Estimated by a model fitted to DFT

crystal & method & remark & interfacial cleavage energy [J/m^2] \\
\hline
Cd(0001)/CaF2(110) (fluorite structure) stack & surrogate r²SCAN+rVV10 & this method failed a lab check: a work of adhesion's change between two substrates & 0.39 \\